Machine-learned estimates follow: all values approximate what the named method would give, and none is a calculation or measurement. Some random noise has been added.

For an extra vanadium atom on the monolayer immediately neighbouring the W monovacancy in monolayer WSe2 (remark: all defects neutral), ML-predicted HSE06 gives the pairwise binding energy as about 6.03 eV.
For the Li interstitial and the N-on-O substitution on neighbouring sites in In2O3, the neutral-pair binding energy expected from ML-predicted HSE06 is about 1.9 eV.
The association energy (energy released on pairing, with all species neutral) that ML-predicted HSE06 assigns to a defect pair in rutile TiO2 with the Ti_i defect next to the Pt-on-Ti substitution is 2.4 eV.
The table lists the ML-predicted HSE06 association energy (energy released on pairing, with all species neutral) for a pair of adjacent defects in bulk 2H-WS2 comprising C at a site normally held by S and Se substituting for S as 0.5 eV.
What does ML-predicted HSE06 give for the defect-pair binding energy of an interstitial C atom paired with one Ru atom in an interstitial position at nearest-neighbour distance in hexagonal La2O3 (remark: all defects neutral)? about 4.11 eV.
We consider the nearest-neighbour pair of the Cl_i defect and the Te_O substitutional defect in hexagonal La2O3, for which the ML-predicted HSE06 binding energy (cost of moving the two defects far apart, all species neutral) is -0.2 eV.
Entry for an extra Ta atom between lattice sites in the first coordination shell of the Sc_i defect in HfO2 (Pca21): ML-predicted HSE06 binding energy (energy released when two neutral defects form a neutral pair) = -0.5 eV.
Based on ML-predicted HSE06, the pair binding strength (energy by which the neutral pair lies below its separate neutral constituents) for the Hf monovacancy as a nearest neighbour of Ti at a site normally held by Si in HfSiO4 (I41/amd) is estimated at 2.9 eV.
For a system consisting of one As atom in place of a host O atom paired with Cd at a site normally held by La at nearest-neighbour distance in hexagonal La2O3, the ML-predicted HSE06 pair binding energy (energy of the isolated neutral defects minus that of the neutral pair) is 0.96 eV.
[ML-predicted HSE06] The association energy (energy released on pairing, with all species neutral) for the In vacancy paired with substitutional Y on the In site at nearest-neighbour distance in zinc-blende InP is about 0.3 eV.
The neutral-pair binding energy (positive when the pair is more stable than its separate neutral parts) that ML-predicted HSE06 assigns to a pair of adjacent defects in TiO2 (I41/amd) comprising the Cr-on-Ti substitution and Zn at an interstitial site is about 3.13 eV.
System: F at an interstitial site paired with Be substituting for Zr at nearest-neighbour distance in ZrSiO4 (I41/amd); functional: ML-predicted HSE06; binding energy (energy released when two neutral defects form a neutral pair): 2.06 eV.
Entry for a defect pair in InGaAs2 (P-4m2) with Br substituting for As next to Bi occupying one In site: ML-predicted HSE06 neutral complex binding energy = 1.1 eV.
Q: What is the ML-predicted HSE06 binding energy (neutral pair relative to its separate neutral parts, positive if bound) for a single Hf interstitial directly beside O on a host lattice site in diamond? A: 7.4 eV.
For the binding energy (drop in energy from two distant neutral defects to one neutral pair) for the Pt-on-Zn substitution and substitutional Bi on the Zn site side by side in wurtzite ZnO, the ML-predicted HSE06 value is about 1.6 eV.
At the ML-predicted HSE06 level, the complex binding energy (sum of the two neutral formation energies minus that of the neutral pair) for one N atom in place of a host O atom adjacent to an empty Y lattice site in Y2O3 (Ia-3) is 1.6 eV.
Here the defect-pair binding energy (all species neutral, positive for attraction) for a single Li interstitial and Y occupying one Sr site side by side in tetragonal SrTiO3 is given by ML-predicted HSE06 as about 1.15 eV.
System: the Fe interstitial as a nearest neighbour of the Sc interstitial in anatase TiO2; functional: ML-predicted HSE06; neutral-pair binding energy (positive when the pair is more stable than its separate neutral parts): -0.1 eV.
